{"formula": "CuIr4S8", "sg": "C2/m", "xc": "ML-DFT-r2SCAN", "spectral reflectance R(λ) at 450 nm [%]": 40.1}
{"formula": "Rh3CO2", "sg": "Fddd", "xc": "ML-DFT-r2SCAN", "spectral reflectance R(λ) at 450 nm [%]": 44.2}
{"formula": "Sc4Y3I8", "sg": "C2/m", "xc": "ML-r²SCAN+rVV10", "spectral reflectance R(λ) at 450 nm [%]": 22.9}
{"formula": "LaCaPd4", "sg": "F-43m", "xc": "ML-DFT-r2SCAN", "spectral reflectance R(λ) at 450 nm [%]": 47.9}
{"formula": "FeSc2Al2", "sg": "Pmmn", "xc": "ML-DFT-r2SCAN", "spectral reflectance R(λ) at 450 nm [%]": 50.1}
{"formula": "Ca4Cu5Sb8", "sg": "P4mm", "xc": "ML-DFT-r2SCAN", "spectral reflectance R(λ) at 450 nm [%]": 39.1}
{"formula": "Ba2Si2Bi", "sg": "Cmmm", "xc": "ML-r²SCAN+rVV10", "spectral reflectance R(λ) at 450 nm [%]": 42.0}
{"formula": "LiTa6AgO12", "sg": "P21", "xc": "ML-DFT-r2SCAN", "spectral reflectance R(λ) at 450 nm [%]": 22.0}
{"formula": "Y2MgIr4Tl3", "sg": "P-4m2", "xc": "ML-DFT-r2SCAN", "spectral reflectance R(λ) at 450 nm [%]": 52.6}
{"formula": "HfNi9Ge2", "sg": "P4/mmm", "xc": "ML-DFT-r2SCAN", "spectral reflectance R(λ) at 450 nm [%]": 53.4}
{"formula": "Lu2Fe3Ru", "sg": "P63/mmc", "xc": "ML-DFT-r2SCAN", "spectral reflectance R(λ) at 450 nm [%]": 53.9}
{"formula": "Hf3Ag2Si4", "sg": "C2/m", "xc": "ML-DFT-r2SCAN", "spectral reflectance R(λ) at 450 nm [%]": 48.2}
{"formula": "Ca3Mg24Sc4Sb", "sg": "P4mm", "xc": "ML-DFT-r2SCAN", "spectral reflectance R(λ) at 450 nm [%]": 67.3}
{"formula": "Ca6Si5Ni60Sn9", "sg": "P6/mmm", "xc": "ML-DFT-r2SCAN", "spectral reflectance R(λ) at 450 nm [%]": 53.9}
{"formula": "CuAgIn4", "sg": "I4/mcm", "xc": "ML-DFT-r2SCAN", "spectral reflectance R(λ) at 450 nm [%]": 81.5}
{"formula": "Mg5Zn2Fe5Co3", "sg": "Pc", "xc": "ML-DFT-r2SCAN", "spectral reflectance R(λ) at 450 nm [%]": 55.1}